Formula & Space group & Method & ΔE_f [eV/atom] \\
\hline
orthorhombic PdTiIrO6 & Cmmm & ML-r²SCAN & -1.5 \\